# Surrogate-model predictions for materials that may not exist (not calculations)

As1 In1 S4 [I-4]; ML-r²SCAN and r²SCAN+rVV10; total (electronic + ionic) dielectric constant 8.8
ScCo on top of CdZnTe2(110); ML-r2SCAN; interface energy E_int 0.15 J m-2
La6PoIn5 [Cmmm], (010) surface; ML-r2SCAN; adsorption energy of H2O calculated with the r²SCAN functional -0.80 eV
Br2 H1 Np1 [Pccm]; ML-r²SCAN+rVV10; CBM effective mass 21.4 m₀
Ge3 Ta4 Y1 [I4/mcm]; ML-r2SCAN; estimated E_gap 0.00 eV
Ca2 Mo1 O8 W1 [C2/m]; ML-HSE06; estimated E_gap 4.09 eV
Gd2 Hf1 Te5 [P-1]; ML-r2SCAN; average linear thermal expansion coefficient at 300 K 13.4 ppm/K
S4 Sr1 Y2 [Pnma], fluorine at the sulfur position; ML-r²SCAN with HSE06 band edges (remark: further charges may be stable); (+/0) CTL above the VBM 2.69 eV